Approximate values from a learned model (not calculations):

Formula; Space group; Method; Result
Ba2CaPtAu; P2_1/c, no. 14; ML-DFT (r2SCAN); plasma frequency 2.06 eV
Y3TiN4; Pm-3m, no. 221; ML-r²SCAN, from the Fermi surface; average Drude plasma frequency 3.79 eV
Hf2SrCl; P4/mmm; ML-DFT (r2SCAN); plasma frequency 3.16 eV
BaPd2Ag10; Fmmm; ML-DFT (r2SCAN); plasma frequency 4.84 eV
Tb3NiAl3Si2; P31m, no. 157; ML-DFT (r2SCAN); plasma frequency 3.03 eV
HfZr2TiPt4; Cm, no. 8; ML-DFT (r2SCAN); plasma frequency 2.98 eV
Hf2ZrGaFe8; P3m1; ML-DFT (r2SCAN); plasma frequency 2.61 eV
Th3Fe2Ge3; Cmcm, no. 63; ML-DFT (r2SCAN); plasma frequency 1.58 eV
Ca3Ag4Si3; Cmmm, no. 65; ML-DFT (r2SCAN); plasma frequency 4.01 eV
ScCuGa3; I4mm, no. 107; ML-DFT (r2SCAN); plasma frequency 4.47 eV
Rh4BTe3; Cmmm, no. 65; ML-DFT (r2SCAN); plasma frequency 3.21 eV
VRu2B; P21/c; ML-DFT (r2SCAN); plasma frequency 2.31 eV
Hf2Ir; I4/mmm, no. 139; ML-DFT (r2SCAN); plasma frequency 4.56 eV
Y3Ga3Ni3Pt2Rh; I4/mmm, no. 139; ML-DFT (r2SCAN); plasma frequency 3.77 eV
Zr2Zn16Al; R3m; ML-DFT (r2SCAN); plasma frequency 3.91 eV
CrVSi2; P2_1, no. 4; ML-DFT (r2SCAN); plasma frequency 1.59 eV
Co3Ga2Al; P4/mmm; ML-DFT (r2SCAN); plasma frequency 4.10 eV
YScPd4Pt2; P-6m2; ML-DFT (r2SCAN); plasma frequency 3.85 eV
Mg2Ti3Nb4Mo9; Cmmm, no. 65; ML-DFT (r2SCAN); plasma frequency 4.07 eV
In3Cu4Ag9Sn3Au9; P2/m, no. 10; ML-DFT (r2SCAN); plasma frequency 5.74 eV
Ba5La3Mg6Si4; P4/mmm, no. 123; ML-DFT (r2SCAN); plasma frequency 1.96 eV
FeZr6Cl15; Im-3m; ML-r²SCAN+rVV10; plasma frequency 0.92 eV
K8TiCr3Cu4Se16; R3m, no. 160; ML-r²SCAN+rVV10; plasma frequency 0.86 eV
BaAuB2; Cmcm; ML-DFT (r2SCAN); plasma frequency 3.54 eV
Mn3Zn11; Cmmm, no. 65; ML-DFT (r2SCAN); plasma frequency 3.76 eV
CoRhSn6; P4/mmm, no. 123; ML-DFT (r2SCAN); plasma frequency 3.84 eV
Ti3CuAg4; I4/mmm, no. 139; ML-DFT (r2SCAN); plasma frequency 3.15 eV
Al2ScSi4; R-3m, no. 166; ML-DFT (r2SCAN); plasma frequency 4.51 eV
Y2RhPb3Ni2; P4/mmm, no. 123; ML-DFT (r2SCAN); plasma frequency 3.75 eV
Ba3Mn2S7; I4/mmm, no. 139; ML-DFT (r2SCAN); plasma frequency 2.39 eV
Nb2MnRu5; I4/mmm, no. 139; ML-DFT (r2SCAN); plasma frequency 4.58 eV
Y8Se3PS3; R-3m, no. 166; ML-DFT (r2SCAN); plasma frequency 2.64 eV